| Crystal | Space group | Case | Theory | Remark | Result |
|---|---|---|---|---|---|
| Hf-Te-O glass (cation ratio Hf:Te = 57:43) | - | - | ML-r²SCAN with HSE06's shift | a learned potential made the glass; this method failed a lab check | predicted Tauc bandgap Eg 3.9 eV |
| amorphous Ge11Si8Te81 | - | - | ML-r²SCAN+rVV10 | a learned potential made the glass | mass density ρm 5.3 g/cm³ |
| vanadium ditelluride/1L-arsenene contact | - | - | ML-r²SCAN+rVV10 with HSE06 band edges | this method failed a lab check | Schottky barrier Φn 1.2 eV |
| Ag2HgGeTeS3 | P212121 | (120) facet | ML-r²SCAN+rVV10 | - | IP 5.6 eV |
| LiZn2AlS4 | I-42m | substitutional fluorine impurity at the sulfur site | ML-DD-RSH-CAM | further charges may be stable | (0/1-) thermodynamic transition level above the valence band edge 3.8 eV |
| Cd2Si3Te3Se3S2 | P63/mmc | - | ML-HSE | - | predicted bandgap 1.7 eV |
| Hf2Ga2O7 | P-1 | substitutional carbon impurity at the oxygen site | ML-HSE | further charges may be stable | (0/1-) thermodynamic transition level above the valence band edge 3.2 eV |
| amorphous Hf0.9La0.1O1.67N0.19–gallium nitride interface | - | - | ML-r²SCAN with hybrid band edges | a learned potential made the glass; this method failed a lab check | conduction band discontinuity (barrier for electrons) 1.6 eV |